formula	method	remark	result
In0.4375Al0.5625As0.25P0.75–Hg0.5Zn0.375Cd0.125Se heterointerface grown on In0.375Al0.625As(001)	ML-HSE06 + SOC	this method failed a lab check	valence band offset Ev(first layer) − Ev(second layer) -0.08 eV
thallium in molybdenum at 900 K	ML-r²SCAN	-	grain-boundary segregation free energy ΔG_seg -1.31 eV